Calculated results with some random noise added

Formula & Space group & Case & Functional & Remark & Result \\
\hline
ferroelectric orthorhombic HfO2 & - & indium incorporated on the hafnium sublattice & approximate HSE06 & - & (0/−1) CTL above the VBM 0.36 eV \\
cubic Y2O3 & Ia-3 & nitrogen incorporated on the oxygen sublattice neighboring germanium incorporated on the yttrium sublattice & approximate HSE06 & - & (+4/+3) CTL above the VBM 1.44 eV \\
α-quartz SiO2 & - & oxygen vacancy neighboring phosphorus incorporated on the silicon sublattice & approximate HSE06 & - & (0/−1) CTL above the VBM 5.7 eV \\
monoclinic HfZrO4 & Pc & strontium incorporated on the hafnium sublattice neighboring lanthanum incorporated on the hafnium sublattice, an ordered alloy & approximate HSE06 & the host may rearrange around La_Hf–Sr_Hf(-1) & (−1/−3) CTL above the VBM 1.9 eV \\
InP & - & selenium incorporated on the phosphorus sublattice neighboring a phosphorus antisite on the indium site & approximate HSE06 & at or just beyond a band edge in HSE06 & (+3/+2) CTL above the VBM -0.07 eV \\
monoclinic ZrO2 & P2_1/c & yttrium incorporated on the zirconium sublattice neighboring carbon incorporated on the oxygen sublattice & approximate HSE06 & C_O–Y_Zr(+5) may not be converged & (+5/+3) CTL above the VBM 2.42 eV \\
corundum (Al2O3) & - & hafnium incorporated on the aluminum sublattice neighboring carbon incorporated on the oxygen sublattice & approximate HSE06 & - & (0/−1) CTL above the VBM 5.06 eV \\
c-BN & - & oxygen incorporated on the nitrogen sublattice neighboring carbon incorporated on the nitrogen sublattice & approximate HSE06 & at or just beyond a band edge in HSE06 & (0/−2) CTL above the VBM 5.55 eV \\
4H-SiC & - & sulfur incorporated on the carbon sublattice neighboring phosphorus incorporated on the silicon sublattice & approximate HSE06 & - & (+3/+2) CTL above the VBM 1.51 eV \\
diamond cubic Si & Fd-3m & vacancy of Si next to interstitial Li & approximate HSE06 & the atom fills the vacancy & (+1/0) CTL above the VBM 0.45 eV \\
ZnTe & - & zinc divacancy & approximate HSE06 & the host may rearrange around v_Zn–v_Zn(0); v_Zn–v_Zn can rearrange into a lower defect & (0/−2) CTL above the VBM 0.04 eV \\
β-Si3N4 & - & magnesium incorporated on the silicon sublattice neighboring aluminum incorporated on the silicon sublattice & approximate HSE06 & - & (−2/−3) CTL above the VBM 2.6 eV \\
zinc-blende SiGe & - & fluorine interstitial defect neighboring boron incorporated on the silicon sublattice, an ordered alloy & approximate HSE06 & B_Si–F_i(0) can rearrange into a lower defect; B_Si–F_i can rearrange into a lower defect & (0/−2) CTL above the VBM 0.64 eV \\
zircon-type HfSiO4 & - & phosphorus incorporated on the silicon sublattice & approximate HSE06 & - & (+1/−1) CTL above the VBM 5.58 eV \\
diamond (C) & - & sulfur–vacancy pair & approximate HSE06 & - & (−1/−2) CTL above the VBM 5.04 eV \\
wurtzite ZnO & P63mc & Mg on Zn's site next to S on O's site & approximate HSE06 & - & (+2/0) CTL above the VBM 0.29 eV \\
monoclinic InGaZnO4 & P2/m & indium vacancy neighboring nitrogen incorporated on the oxygen sublattice, an ordered alloy & approximate HSE06 & - & (+1/0) CTL above the VBM 2.02 eV \\
2H-MoS2 & - & molybdenum vacancy neighboring nitrogen incorporated on the sulfur sublattice & approximate HSE06 & the host may rearrange around N_S–v_Mo(-2); the host may rearrange around N_S–v_Mo(-3); N_S–v_Mo(-3) may not be converged; N_S–v_Mo can rearrange into a lower defect & (−2/−3) CTL above the VBM 1.53 eV \\
GaAs & - & arsenic vacancy neighboring tin incorporated on the gallium sublattice & approximate HSE06 & Sn_Ga–v_As can rearrange into a lower defect & (+2/0) CTL above the VBM 0.98 eV \\
GaN & - & lithium incorporated on the gallium sublattice neighboring aluminum incorporated on the gallium sublattice & approximate HSE06 & - & (−1/−2) CTL above the VBM 1.81 eV \\
AlN & - & scandium incorporated on the aluminum sublattice neighboring germanium incorporated on the aluminum sublattice & approximate HSE06 & some electrons of Ge_Al–Sc_Al(-2) may be the host's own & (−1/−2) CTL above the VBM 5.93 eV \\
2H-WSe2 & - & tungsten vacancy neighboring tantalum incorporated on the tungsten sublattice & approximate HSE06 & at or just beyond a band edge in HSE06 & (+1/0) CTL above the VBM -0.08 eV \\
wurtzite BeO & P63mc & B on Be's site next to a vacancy of Be & approximate HSE06 & - & (0/−1) CTL above the VBM 1.63 eV \\
GaSb & - & zinc incorporated on the gallium sublattice neighboring a gallium antisite on the antimony site & approximate HSE06 & - & (−1/−2) CTL above the VBM 1.26 eV \\